| Crystal | Symmetry | System | Method | Remark | Result |
|---|---|---|---|---|---|
| monoclinic CO7Ta2 | C2/c, no. 15 | hydrogen in an interstitial position | an ML model of the study of a defect (r²SCAN, against HSE06's band edges) | further charges may be stable | energy of formation of the defect with the Fermi energy at the gap centre, in the growth limit that favours it -0.47 eV |
| orthorhombic AlLuP2 | Pna21, no. 33 | - | ML-HSE06 | - | predicted E_gap 1.88 eV |
| VP(10-10) (P63/mmc)/Ca3V2O8(100) (C2/m) interface, lattice match 2 | - | - | ML-r²SCAN+rVV10 with HSE06 band edges | this method failed a lab check | electron barrier height 0.82 eV |
| orthorhombic Be2MnTe3 | Imm2, no. 44 | manganese interstitial | ML-r²SCAN+rVV10 with HSE06 band edges | further charges may be stable | transition level ε(0/+1) measured from the VBM 1.69 eV |
| Hf2AuSn6 | Cmmm | (001) surface | ML-r2SCAN | - | work function 4.30 eV |
| monoclinic FeK4Te3 | P21/m, no. 11 | - | ML-r2SCAN | - | compression modulus 16.0 GPa |
| VIr on AlN(10-10) | - | - | ML-r2SCAN | - | interfacial energy γ 2.55 J/m2 |
| trigonal Al2Cl9Co(01-11) | P-3m1, no. 164 | - | ML-r2SCAN | - | surface energy σ 0.08 J/m2 |
| In2O3(0001) (corundum type) with an Al(001) overlayer | - | - | ML-r²SCAN+rVV10 with HSE06 band edges | - | electron barrier height -0.74 eV |
| amorphous As13Sb16Se71 | - | - | ML-r²SCAN+rVV10 | a learned potential made the glass | E 16.2 GPa |
| Zr in Ir at 650 K | - | - | ML-r2SCAN | - | ΔG_seg (bulk → GB) -0.76 eV |
| amorphous Al0.49Mg0.26Si0.25O1.495 | - | - | ML-r2SCAN | a learned potential made the glass | predicted bandgap energy with band tails included 4.11 eV |
| orthorhombic P2S6TlV | Ima2, no. 46 | - | ML-r2SCAN | - | valence-band hole effective mass 4.1 mₑ |
| orthorhombic La2S3(001) | Pnma, no. 62 | from the bulk band edges | ML-r2SCAN | - | E_vac − E_VBM 4.83 eV |
| monoclinic NbV8Zr3(20-1) | Cm, no. 8 | - | ML-RPBE | - | OH adsorption energy (RPBE) -2.10 eV |
| Ge2TeS | Pmc21 | neutral Ge vacancy, Ge-rich | ML-r²SCAN+rVV10 | - | E_f 0.27 eV |
| monoclinic Co2Rh3(010) | P21/m, no. 11 | - | ML-RPBE | - | N adsorption energy (RPBE) -0.32 eV |
| orthorhombic perovskite-type LaInO3(100) with a Co(0001) overlayer | - | - | ML-r²SCAN+rVV10 with HSE06 band edges | - | electron barrier height 1.37 eV |
| KCdPuH6 | P-31c | - | ML-r²SCAN+U | - | E_form -0.34 eV atom⁻¹ |
| tetragonal Ga2MgP4Si | P4/n, no. 85 | - | ML-HSE06 | - | predicted E_gap 1.69 eV |
| tetragonal Cd7Hg3In4S4Se4Te8 | P-4, no. 81 | - | ML-HSE06 | - | predicted E_gap 1.17 eV |
| triclinic ErO5V | P-1, no. 2 | - | ML-r2SCAN | - | conduction-band effective mass 4.5 mₑ |
| Mo2B(101) (I4/mcm)/HfC(100) (Fm-3m) interface, lattice match 2 | - | - | ML-r²SCAN+rVV10 | this method failed a lab check | work of separation 3.61 J/m2 |
| triclinic GdO4Zr | P-1, no. 2 | - | ML-r2SCAN | - | shear modulus μ 63 GPa |
| rhombohedral CuGa3Lu2(10-11) | R-3m, no. 166 | - | ML-r2SCAN | - | surface energy σ 1.32 J/m2 |
| rhombohedral La4Mg2Y(01-12) | R-3m, no. 166 | - | ML-r2SCAN | - | surface energy σ 0.81 J/m2 |
| amorphous Zr0.45Al0.36La0.19O1.725 | - | - | ML-r²SCAN with HSE06's shift | a learned potential made the glass; this method failed a lab check | predicted optical band gap Eg from the Tauc plot 5.40 eV |
| Ra2La2O5 | Cmcm | (021) surface | ML-r2SCAN | - | surface energy σ 0.66 J/m2 |
| CuLaO2 | R-3m | - | ML-r2SCAN | - | ion-clamped dielectric constant 4.60 |
| amorphous Ag8S40Te52 | - | - | ML-r²SCAN with HSE06's shift | a learned potential made the glass; this method failed a lab check | predicted optical band gap Eg from the Tauc plot 0.52 eV |
| rhombohedral BaCo2O8Te2 | R-3, no. 148 | - | ML-r²SCAN+U | - | valence-band hole effective mass 10.1 mₑ |
| orthorhombic Ca5Sc2Zn | Pbam, no. 55 | - | ML-r2SCAN | - | Drude plasma frequency 1.86 eV |